Neural-network predictions (not first-principles results).

When P6/mmm TiB2(0001) on P63/mmc LaSeF(10-12) is calculated with ML-r2SCAN+rVV10 (remark: this method failed a lab check), the work of separation (WoS) is 2.08 J m⁻².
When HfB2(11-20) on top of ferroelectric orthorhombic ZrO2(100) is calculated with ML-r2SCAN+rVV10 (remark: this method failed a lab check), the work of separation (WoS) is 2.53 J m⁻².
When monoclinic Ga2O3(100) on top of MoSe2(0001) is calculated with ML-r2SCAN+rVV10 (remark: this method failed a lab check), the work of separation (WoS) is 0.39 J m⁻².
We ran ML-r2SCAN+rVV10 on Nb5N6(10-10) on top of Bi4Se3(0001) (remark: this method failed a lab check) and found that its work of separation (WoS) is 1.97 J m⁻².
When Bi2GeO5(100) on top of CuCrO2(1-102) is calculated with ML-r2SCAN+rVV10 (remark: this method failed a lab check), the work of separation (WoS) is 1.53 J m⁻².
We ran ML-r2SCAN+rVV10 on IrGe(001) on top of monoclinic Ga2O3(100) (remark: this method failed a lab check) and found that its work of separation (WoS) is 0.76 J m⁻².
When R-3m RbErS2(10-14) on Pmc21 AlGaN2(100) [wurtzite (11-20)] is calculated with ML-r2SCAN+rVV10 (remark: this method failed a lab check), the work of separation (WoS) is 1.05 J m⁻².
We ran ML-r2SCAN+rVV10 on Fd-3m Ge(100) on Fm-3m PbS(110) (remark: this method failed a lab check) and found that its work of separation (WoS) is 1.00 J m⁻².
We ran ML-r2SCAN+rVV10 on V2GaC(0001) on top of TiSi(001) (remark: this method failed a lab check) and found that its work of separation (WoS) is 4.19 J m⁻².
When Ba3GeO(010) on top of Sr2Si(001) is calculated with ML-r2SCAN+rVV10 (remark: this method failed a lab check), the work of separation (WoS) is 1.01 J m⁻².
When P6322 Ni3N(0001) on Pmc21 AlInN2(100) [wurtzite (11-20)] is calculated with ML-r2SCAN+rVV10 (remark: this method failed a lab check), the work of separation (WoS) is 2.87 J m⁻².
We ran ML-r2SCAN+rVV10 on Pm-3m YMg(100) on P3121 Se(10-10) (remark: this method failed a lab check) and found that its work of separation (WoS) is 4.72 J m⁻².